Rough figures, taken from calculations and perturbed at random.

With approximate DFT-r2SCAN, the activation energy of diffusion for migration of the Si_Al–V_Al pair in aluminum (Al) is about 0.82 eV.
System: the In0.625Al0.1875Ga0.1875P/Ga0.375In0.625P heterojunction (substrate: In0.625Ga0.375P(001)); functional: approximate HSE06 with spin–orbit coupling; electron barrier from the first layer into the second: about -0.03 eV.
The entry for a Be–Be defect pair (Be_B–Be_B) in boron nitride (BN) (F-43m, #216) records the approximate PBE0 transition level above valence band (-1/-2) as about 1.7 eV.
Estimated segregation energy from the bulk for P_Si at the a-Ti0.50Si0.50/Si contact (sample 11, plane 1, site 3, neighbours: 6 Ti, 2 Si) (approximate r2SCAN (VASP, relaxed)): -1.08 eV.
Density functional theory with approximate DFT-HSE06 puts the transition level below conduction band (+2/+1) for a Mg–Ti defect pair (Mg_In–Ti_In) in bixbyite indium oxide (remark: the host may rearrange around Mg_In–Ti_In(+2)) at 2.0 eV.
Approximate DFT-HSE06 | N migration by the vacancy mechanism in SiO2 (P3221, α-quartz, on O's site, paired with a vacancy of O, charge +1) (remark: r2SCAN's barrier changed by -0.33 eV from the smaller supercell to the larger, so it may not be converged in the cell's size; In r2SCAN a form with the empty site further from the guest, or the host further rearranged, lies up to 1.1 eV below the lowest compact form; The r2SCAN search in 72 sites also met a path whose top is at only about 3.4 eV) | migration barrier (in all three dimensions) | about 4.4 eV
Property: electron barrier; system: a η′-Cu6Sn5(100)/tetragonal InGaP2(100) [zincblende (110)] stack (remark: this method failed a lab check: a barrier's change between two metals on one substrate); approximate r2SCAN+rVV10 with HSE06 band edges value: about 0.6 eV.
The predicted energy relative to the main interface site (in place of Ga, in the fifth atomic layer of GaN) for Sn replacing Ga or In at the interface of In0.25Ga0.75N grown on GaN(0001) (2.85×10¹⁴ per cm²), using approximate DFT-r2SCAN, is about 0.19 eV.
